Estimates, from a fitted model

# ML-estimated thermal conductivity k [W/(m K)]; ML-estimated melting point [K]; ML-estimated bulk modulus [GPa]
Re7Cr3 intermetallic [I-43m]: 11.6 2343 331
Na1 O8 Te2 Y1: 2.77 1437 106
Hf0.74Ta0.26B (hafnium tantalum boride): 48.8 3216 231
Zn0.2Ba0.8O (zinc barium oxide): 1.11 1722 81
CrGe0.85Sn0.15Se3: 1.80 1126 41.4
Ho2ZnS4 (holmium zinc sulfide): 2.77 1778 73
Sc2Pd12P7 (scandium palladium phosphide): 4.81 1407 158
Gd1 O8 Rb1 S2: 2.38 1116 49.5
BaGa2IrO6 (barium gallium iridium oxide): 2.90 1603 118
Mg2Ge0.11Sn0.89 [Fm-3m]: 4.05 1070 43.4
Ba1 Mg1 Mo1 O6 Sr2: 2.21 1893 109
VCuSe6: 1.15 780 24.7
Sr3TiIrO7 (strontium titanium iridium oxide): 1.70 1878 144
Gd3FeO6: 3.56 2187 148
P1 Pb1 Se4 Tl1: 0.491 810 22.2
AgCuO (silver copper oxide): 2.58 1216 85
P4 Pd1 Ti3: 9.1 1685 148
Ba3GaSb3 (barium gallium antimonide): 0.86 1342 30.6
CdLiO2Rb [P-3m1]: 2.67 1208 59
MgSiN2Yb0.014B0.006O0.03: 18.2 2130 183
La4HfO8 (lanthanum hafnium oxide): 2.34 2661 136
AlVCr2 intermetallic: 13.3 1733 148
CsNb3GaCl9 (cesium niobium gallium chloride): 0.94 867 25.1
Na3AlS0.05Te2.95: 0.79 904 19.1
Cs3Bi2I6Br3 [P-3m1]: 0.208 857 12.3
Ba3 Ge1 Te4: 0.83 1480 30.7
Cl4 Re3 Te4: 2.21 996 31.7
Al2SnSe (aluminum tin selenide): 7.8 998 56
Pb1 Se3 Te1 Ti1 Zn1: 0.54 1100 33.6
SrMg2Bi2 intermetallic: 3.82 1251 36.5
Si0.9Mg2Ge0.1: 4.71 1330 55
Lu1 Pd1 Rh2 Sn1 V1: 2.17 1543 162